Calculated results with some random noise added

When Ge incorporated on the Si sublattice next to the F interstitial (Ge_Si–F_i) in α-quartz O2Si (P3_221) is calculated with approximate hybrid DFT (HSE06) (remark: Ge_Si–F_i can rearrange into a lower defect; F_i can rearrange into a lower defect), the pair binding energy (neutral defects, energy cost of separating the pair) is -0.16 eV.
We ran approximate hybrid DFT (HSE06) on F incorporated on the O sublattice next to Y incorporated on the Ti sublattice (F_O–Y_Ti) in anatase (O2Ti) and found that its pair binding energy (Fermi energy at the conduction band edge, energy cost of separating the pair) is 0.51 eV.
When S incorporated on the N sublattice next to Ti incorporated on the Al sublattice (S_N–Ti_Al) in AlN is calculated with approximate hybrid DFT (HSE06), the pair binding energy (Fermi energy at mid-gap, energy cost of separating the pair) is 0.09 eV.
We ran approximate hybrid DFT (HSE06) on O on C's site next to Si on C's site in 4H-SiC (P63mc) and found that its pair binding energy (neutral defects, energy cost of separating the pair) is 1.51 eV.
When Zn on Ga's site next to Zn on Ga's site in zinc-blende GaP (F-43m) is calculated with approximate hybrid DFT (HSE06), the pair binding energy ((Zn_Ga–Zn_Ga)^× from Zn_Ga′ + Zn_Ga′ + 2 h⁺, energy cost of separating the pair) is 0.18 eV.
When La incorporated on the Zr sublattice next to the F interstitial (La_Zr–F_i) in monoclinic O2Zr (P2_1/c) is calculated with approximate hybrid DFT (HSE06) (remark: the host may rearrange around La_Zr–F_i(0); the host may rearrange around F_i(0); F_i can rearrange into a lower defect), the pair binding energy (neutral defects, energy cost of separating the pair) is 2.46 eV.
When Re incorporated on the W sublattice next to the H interstitial (Re_W–H_i) in 2H-Se2W is calculated with approximate hybrid DFT (HSE06) (remark: the donor level of Re_W is probably too deep), the pair binding energy ((Re_W–H_i)^• from Re_W^× + H_i^•, energy cost of separating the pair) is 0.22 eV.
We ran approximate hybrid DFT (HSE06) on C incorporated on the O sublattice next to Sr incorporated on the Hf sublattice (C_O–Sr_Hf) in HfO2 (Pca2_1) and found that its pair binding energy ((C_O–Sr_Hf)′ from C_O^• + Sr_Hf′′, energy cost of separating the pair) is 0.73 eV.
We ran approximate hybrid DFT (HSE06) on Cl incorporated on the S sublattice next to O incorporated on the S sublattice (Cl_S–O_S) in 2H-MoS2 and found that its pair binding energy ((Cl_S–O_S)^• from Cl_S^• + O_S^×, energy cost of separating the pair) is 0.29 eV.
When a vacancy of Se next to a vacancy of Zn in zinc-blende ZnSe (F-43m) is calculated with approximate hybrid DFT (HSE06), the pair binding energy ((V_Se–V_Zn)^× from V_Se^•• + V_Zn′′, energy cost of separating the pair) is 2.11 eV.
We ran approximate hybrid DFT (HSE06) on Zn at a substitutional site next to the Na interstitial (Zn_Si–Na_i) in Si and found that its pair binding energy (neutral defects, energy cost of separating the pair) is 1.73 eV.
When Cd incorporated on the Ga sublattice next to Ge incorporated on the Ga sublattice (Cd_Ga–Ge_Ga) in GaN is calculated with approximate hybrid DFT (HSE06), the pair binding energy (neutral defects, energy cost of separating the pair) is 3.08 eV.
When Be on C's site next to Sn on C's site in C (Fd-3m) is calculated with approximate hybrid DFT (HSE06), the pair binding energy (Fermi energy at the conduction band edge, energy cost of separating the pair) is -1.08 eV.
We ran approximate hybrid DFT (HSE06) on Al incorporated on the Zr sublattice next to La incorporated on the Hf sublattice (Al_Zr–La_Hf) in ordered Hf0.5Zr0.5O2 (Pc) (an ordered alloy) (remark: the host may rearrange around Al_Zr–La_Hf(+1); the host may rearrange around La_Hf(+1)) and found that its pair binding energy ((Al_Zr–La_Hf)^• from Al_Zr^× + La_Hf^•, energy cost of separating the pair) is 1.81 eV.
We ran approximate hybrid DFT (HSE06) on Ge on La's site next to Hf on La's site in hexagonal La2O3 (P-3m1) and found that its pair binding energy ((Ge_La–Hf_La)^•• from Ge_La^• + Hf_La^•, energy cost of separating the pair) is 0.35 eV.
When Mg incorporated on the Zn sublattice next to the H interstitial (Mg_Zn–H_i) in OZn is calculated with approximate hybrid DFT (HSE06), the pair binding energy (Fermi energy at the conduction band edge, energy cost of separating the pair) is 0.26 eV.
We ran approximate hybrid DFT (HSE06) on Si incorporated on the Sc sublattice next to the H interstitial (Si_Sc–H_i) in C-type O3Sc2 and found that its pair binding energy (neutral defects, energy cost of separating the pair) is 3.96 eV.
When the F interstitial next to the H interstitial (F_i–H_i) in GaInO4Zn (P2/m) (an ordered alloy) is calculated with approximate hybrid DFT (HSE06) (remark: F_i can rearrange into a lower defect), the pair binding energy (Fermi energy at mid-gap, energy cost of separating the pair) is 0.88 eV.
When Al incorporated on the Y sublattice next to Zr incorporated on the Y sublattice (Al_Y–Zr_Y) in C-type O3Y2 is calculated with approximate hybrid DFT (HSE06), the pair binding energy (Fermi energy at mid-gap, energy cost of separating the pair) is 0.04 eV.
When B at a substitutional site next to Ga at a substitutional site (B_Ge–Ga_Ge) in Ge is calculated with approximate hybrid DFT (HSE06), the pair binding energy (Fermi energy at the valence band edge, energy cost of separating the pair) is -0.48 eV.
We ran approximate hybrid DFT (HSE06) on Al incorporated on the Zn sublattice next to a Zn vacancy (Al_Zn–V_Zn) in TeZn and found that its pair binding energy (neutral defects, energy cost of separating the pair) is 2.44 eV.